{"formula": "Zr2Zn3 intermetallic", "sg": "Fdd2", "case": "Zn_Zr–Zr_Zn double antisite, charge: 0", "xc": "ML-DFT (r2SCAN)", "energy cost of swapping two nearby atoms [eV]": 1.87}
{"formula": "β-AlGaO3/β-Al0.5In0.5GaO3 on β-Ga2O3(−201)", "xc": "an ML model of a dielectric-dependent hybrid + spin-orbit coupling", "remark": "this method failed a lab check", "valence band discontinuity ΔEv (positive if higher in β-AlGaO3) [eV]": -0.58}
{"formula": "strontium vanadium fluoride Sr2VF7", "sg": "P2_1/c", "xc": "ML-r2SCAN+U", "bulk modulus [GPa]": 70}
{"formula": "magnesium manganese fluoride Mg2MnF6", "sg": "P4_2/mnm", "case": "F_Mg–Mg_F double antisite, charge: 0", "xc": "ML-DFT (r2SCAN)", "energy cost of swapping two nearby atoms [eV]": 4.93}
{"formula": "LuNbO4(22-1)/rhombohedral Al2O3(0001)", "xc": "ML-r2SCAN+rVV10 with HSE06 band edges", "valence band discontinuity ΔEv (positive if higher in LuNbO4) [eV]": -0.25}
{"formula": "Ba3Sr2Ca6Mg5Be4O20", "sg": "P-1", "xc": "ML-r2SCAN+rVV10", "heat of formation [eV atom⁻¹]": -3.06}
{"formula": "MnCu4Zn15 intermetallic", "sg": "P4/mmm", "xc": "ML-DFT (r2SCAN)", "predicted bandgap [eV]": 0.00}
{"formula": "Ag5NBr2", "sg": "P4/mnc", "xc": "ML-DFT (r2SCAN)", "effective mass of electrons [mₑ]": 0.270}
{"formula": "Ti2CuGa3 intermetallic", "sg": "Cm", "case": "(001) facet", "xc": "ML-DFT (r2SCAN)", "surface energy γ [J m⁻²]": 1.55}
{"formula": "Mg3Pt4Al intermetallic", "sg": "I4/mmm", "case": "(114) facet", "xc": "ML-RPBE", "energy of adsorption of CO (GGA-RPBE) [eV]": -0.96}
{"formula": "La4Se3S3O24", "sg": "R-3m", "case": "v_La center", "xc": "ML-r2SCAN with HSE06 band edges", "remark": "further charges may be stable", "acceptor ionization energy (0/−) [eV]": 1.53}
{"formula": "KF(100) with an Y2Si2O7(010) overlayer", "xc": "ML-r2SCAN+rVV10", "remark": "this method failed a lab check", "work of separation W_sep [J m⁻²]": 1.10}
{"formula": "C7H11NO4S", "sg": "P-1", "xc": "ML-r2SCAN+U and HSE06", "ε∞": 2.62}
{"formula": "amorphous N84Nb10Ta6 oxide", "xc": "ML-r2SCAN+rVV10", "remark": "a learned potential made the glass", "mass density ρm [g/cc]": 3.73}
{"formula": "CaMg2Zr3N6", "sg": "I41/amd", "case": "(100) surface, from the bulk band edges", "xc": "ML-hybrid DFT (HSE06)", "E_vac − E_VBM [eV]": 4.20}
{"formula": "Ca4In3 intermetallic", "sg": "R-3", "xc": "ML-DFT (r2SCAN)", "heat of formation [eV atom⁻¹]": -0.50}
{"formula": "Be6P", "sg": "Pm-3m", "xc": "ML-DFT (r2SCAN)", "predicted bandgap [eV]": 0.00}
{"formula": "YVO4 (yttrium vanadate)", "sg": "Cmcm", "case": "Si_V center", "xc": "ML-hybrid DFT (HSE06)", "remark": "further charges may be stable", "acceptor ionization energy (0/−) [eV]": 1.19}
{"formula": "yttrium cobalt vanadium phosphide Y2CoVP4", "sg": "P2_1/c", "xc": "ML-DFT (r2SCAN)", "predicted bandgap [eV]": 0.00}
{"formula": "Cd7Cr22S40", "sg": "C2", "case": "P on Cr's site", "xc": "ML-r2SCAN+rVV10 with HSE06 band edges", "remark": "further charges may be stable", "(+/0) defect level above the top of the valence band [eV]": 0.83}
{"formula": "CdMnSiO4", "sg": "Pnma", "xc": "ML-r2SCAN+U+rVV10", "predicted bandgap [eV]": 2.03}
{"formula": "amorphous Mg60Ba24B16 oxynitride with 11% N", "xc": "ML-r2SCAN+rVV10", "remark": "a learned potential made the glass", "Young's modulus (Y) [GPa]": 72}
{"formula": "monolayer BiOCl contacted by AuAl2(111)", "xc": "ML-r2SCAN+rVV10 with HSE06 band edges", "remark": "this method failed a lab check", "n-type Schottky barrier [eV]": -0.37}
{"formula": "Sr5Al", "sg": "P4/mmm", "xc": "ML-DFT (r2SCAN)", "predicted bandgap [eV]": 0.00}